| formula | symmetry | functional | result |
|---|---|---|---|
| LiTaO$_{3}$(11$\bar{2}$0)–Hf(0001) interface | - | ML-r²SCAN+rVV10 with HSE06 band edges | n-SBH 0.85 eV |
| Hg3MnS2F6 | P-3m1 | ML-HSE06 hybrid DFT | predicted electronic band gap 3.80 eV |